ML estimates for real and hypothetical materials (not first-principles results):

[an ML model of the study of adsorption in HSE06+D4 (starting from r2SCAN's structures)] AgMg2InTe4 (110) [Pmn2_1]: adsorption energy of CO by HSE06+D4 = -0.5 eV
[ML-DFT (r2SCAN)] Ag4C (001) [I4/m]: adsorption energy of H2O by r2SCAN = -0.2 eV
[ML-RPBE] In2CuMnZr6 (11-1) [P2_1/c]: adsorption energy of CO by RPBE = -2.6 eV
[ML-RPBE] Zr2Rh3Ga (10-12) [P6_3/mmc]: adsorption energy of H by RPBE = -0.6 eV
[ML-DFT (r2SCAN)] Zr6Co7Al16 [Fm-3m], (111) surface: adsorption energy of CO by r2SCAN = -3.3 eV
[an ML model of the study of adsorption in HSE06+D4 (starting from r2SCAN's structures)] GeCu3 (0001) [P3m1]: adsorption energy of H by HSE06+D4 = -0.2 eV
[ML-RPBE] La3InTe2 (01-12) [R-3m]: adsorption energy of N by RPBE = -1.1 eV
[an ML model of the study of adsorption in HSE06+D4 (starting from r2SCAN's structures)] Hf2TmGe2 (100) [P4/mbm]: adsorption energy of CO by HSE06+D4 = -3.3 eV
[ML-RPBE] TeAs3 (0001) [R-3m]: adsorption energy of H by RPBE = 0.4 eV
[ML-RPBE] La2Pt6P (310) [C2/m]: adsorption energy of O by RPBE = -0.2 eV
[ML-RPBE] Ag3Hg (110) [I4/mmm]: adsorption energy of O by RPBE = 1.9 eV
[an ML model of the study of adsorption in HSE06+D4 (starting from r2SCAN+rVV10's structures)] Tb2Ni2Ti [Cmmm], (010) surface: adsorption energy of C by HSE06+D4 = 1.4 eV